Estimates from a network trained on simulations for possibly hypothetical materials (not calculations).

compound  symmetry  case  method  remark  result
tetragonal CuBS2  I-42d, no. 122  Cl at the S position  ML-hybrid DFT (HSE06)  further charges may be stable  donor level (0/+) above Ev 1.9 eV
amorphous silicon phosphorus boron oxide (Si0.69P0.21B0.1O2.055)  -  -  ML-r2SCAN with HSE06's shift  a learned potential made the glass; this method failed a lab check  predicted Tauc bandgap Eg 7.9 eV
ML InSe/Zn (0001)  -  -  ML-r2SCAN+rVV10  -  ideal work of separation (unrelaxed) 0.3 J/m^2
MgNi electrode on a-ZrO2, with 7 O/nm² at the interface  -  -  ML-DFT (r2SCAN)  a learned potential made the glass  work of separation W_sep without relaxation 3.6 J/m^2